Every entry in this file is a machine-learned estimate of what the listed functional would return, not a calculated or measured result. Some random noise has been added.

Next is Bi(0001) bonded to B-ended CuAl2-type W2B(001) with H at an areal density of 8.9 nm^-2 in between (remark: this method has passed no lab check, and failed one on pairs that react), where ML-estimated r2SCAN+rVV10 puts the interfacial work of separation (both surfaces relaxed, impurity retained by the one that binds it more strongly) at about 0.7 J/m2.
ML-estimated r2SCAN puts the relaxed separation work (lower of the values for leaving the impurity on the film or on the substrate) for the Sb(0001)/TaSi2(10-11) (C40 structure) interface with 3.4e14 atoms/cm² of O (remark: not checked against measurements) at about 0.5 J/m2.
What does ML-estimated r2SCAN+rVV10 give for the relaxed work of separation (impurity left on the energetically preferred surface) of Cr(110) on N-ended antiperovskite-type Ti3AlN(001) with 3.0e14 Cr atoms per square centimetre trapped beneath the film (remark: this method has passed no lab check, and failed one on pairs that react)? 3.1 J/m2.
For reference, the ML-estimated r2SCAN work of adhesion (energy per area to part the interface into relaxed surfaces, leaving the impurity where the energy is lower) for Ni(111) deposited over 6.5e14 Ti atoms per square centimetre on ZrO2(100) (polar orthorhombic hafnia structure) (remark: not checked against measurements) is 2.4 J/m2.
Within the ML-estimated r2SCAN approximation, the relaxed interfacial work of separation for Sb(0001) on Ti-ended 211 MAX-type Ti2SnC(0001) with H at 0.71 monolayer coverage trapped beneath the film (remark: not checked against measurements) takes the value 1.4 J/m².
The ML-estimated r2SCAN+rVV10 data give the interfacial work of separation for Pt(001) on β-silicon nitride-type Si3N4(0001) with 10.0 atoms/nm² of S between them (remark: this method failed its lab check) as 0.60 J/m².
The separation energy per unit area (after relaxation, impurity kept on the side that minimizes the energy) for a film of Rh(001) on CaTiO3(100) (orthorhombic perovskite structure) with C at an areal density of 3.7 nm^-2 at the interface (remark: not checked against measurements), according to ML-estimated r2SCAN, is 0.8 J/m².
Checked the ML-estimated r2SCAN separation energy per unit area (after relaxation, impurity kept on the side that minimizes the energy) for a layer of Al(111) on a substrate of Ti-ended TiB2(0001) (aluminium diboride structure) with a sheet density of 1.4e15 S atoms per cm² sandwiched between them (remark: not checked against measurements) and got 1.9 J/m2.
Q: What is the ML-estimated r2SCAN+rVV10 relaxed film-substrate work of separation for Fe(110) on Co2Si-type Ni2Si(210) with 12.9 S atoms per square nanometre where the two meet (remark: this method has passed no lab check, and failed one on pairs that react)? A: 0.9 J/m².
Turning to Al(001) on cubic perovskite-type SrVO3(110) with 2.4 atoms of H per square nanometre where the two meet (remark: this method has passed no lab check, and failed one on pairs that react), the ML-estimated r2SCAN+rVV10 interfacial work of separation (both surfaces relaxed, impurity retained by the one that binds it more strongly) amounts to 1.64 J/m².
Checked the ML-estimated r2SCAN+rVV10 work of separation after relaxation for the Sn(100)/MoB(110) (α-MoB structure) boundary decorated with Cl impurities at 6.3e14 cm⁻² (remark: this method has passed no lab check, and failed one on pairs that react) and got 0.5 J/m².
Question: For TaN-ended ε-Fe2N-type Ta2N(-12-11) covered first with Cl at 0.87 monolayer coverage and then with Ag(111) (remark: not checked against measurements), what is the work of separation in ML-estimated r2SCAN? Answer: 0.18 J/m².
For TiN(001) on ζ-Fe2N-type V2C(110) with 7.3 atoms of N per square nanometre between them (remark: this method has passed no lab check, and failed one on pairs that react), the work of separation (relaxed, with the impurity staying on whichever surface gives the lower energy) expected from ML-estimated r2SCAN+rVV10 is 2.0 J/m².
